Estimates for ideal, clean interfaces

When an I4/mmm TiH2 (101)/R-3c LaCuO3 (11-20) stack is calculated with estimated r2SCAN+rVV10, the work of separation is 3.51 J/m².
We ran estimated r2SCAN+rVV10 on the RuAl (110)–BaSO4 (100) interface (remark: this method failed a lab check: a work of adhesion's change between two substrates) and found that its work of separation is 0.59 J/m².
We ran estimated r2SCAN+rVV10 on a Fm-3m ScB12 (100)/Fm-3m ScSe (100) stack and found that its work of separation is 2.03 J/m².
When a Cmcm ZrSi2 (001)/P-3m1 HfTe2 (0001) stack is calculated with estimated r2SCAN+rVV10, the work of separation is 0.59 J/m².
When the Tl (0001)–ZrSiO4 (100) interface is calculated with estimated r2SCAN+rVV10 (remark: this method failed a lab check: a work of adhesion's change between two substrates), the work of separation is 0.49 J/m².
When a Pm-3m TmTl (110)/P-6m2 MoC (11-20) stack is calculated with estimated r2SCAN+rVV10, the work of separation is 3.32 J/m².
When a P63/mmc Pt2Si3 (0001)/I4/mcm Ta2Si (211) stack is calculated with estimated r2SCAN+rVV10, the work of separation is 3.34 J/m².
We ran estimated r2SCAN+rVV10 on Cmcm FeAl6(001) on Cmmm Ta5B6(010) and found that its work of separation is 4 J/m².
We ran estimated r2SCAN+rVV10 on Fd-3m YIr2(111) on Fm-3m Cs2GeF6(111) (remark: this method failed a lab check: work of separation) and found that its work of separation is 0.75 J/m².
When Cu3Au(111) on SrVO3(110) (cubic perovskite structure) is calculated with estimated r2SCAN+rVV10 (remark: this method has passed no lab check, and failed one on pairs that react), the work of separation is 0.98 J/m².
We ran estimated r2SCAN+rVV10 on a R-3m AgScO2 (01-12)/F-43m GaSb (110) stack and found that its work of separation is 0.51 J/m².
We ran estimated r2SCAN+rVV10 on a Pm-3m AuZn (111)/P63mc CdSe (0001)B stack (remark: this method failed a lab check: work of separation) and found that its work of separation is 1.33 J/m².
We ran estimated r2SCAN+rVV10 on a Fdd2 Y3Ge5 (010)/P6/mmm LaGa2 (0001) stack and found that its work of separation is 1.96 J/m².
We ran estimated r2SCAN+rVV10 on a Pnma NiSi (111)/Fm-3m Cs2TeCl6 (110) stack (remark: this method failed a lab check: work of separation) and found that its work of separation is 0.75 J/m².
We ran estimated r2SCAN+rVV10 on an I41/amd Sn (100)/Cmc21 WP2 (010) stack and found that its work of separation is 1.15 J/m².
When a P3221 SiO2 (10-10)/Pnna SnWO4 (010) stack is calculated with estimated r2SCAN+rVV10, the work of separation is 1.8 J/m².